# Predictions of a model fitted to DFT for known or invented materials

formula, symmetry, system, functional, remark, result
(011)-oriented HfSb2 surface, Fddd, -, ML-DFT (r2SCAN), -, mean tensile surface stress (τ11 + τ22)/2 1.73 N/m
ZnGa6GeP8, Pmn21, -, ML-DFT (r2SCAN), -, density 4.14 g/cm^3
Ti4CuNiAs4, Pm, -, ML-DFT (r2SCAN), -, elastic tensor component C33 226 GPa
Sr3Al2P4, C2/c, "Li substitutional on Sr, at the chemical potential limit most favorable to the defect", ML-r²SCAN with HSE06 band edges, further charges may be stable, defect formation energy of the -1 charge state for EF at the valence band edge 1.59 eV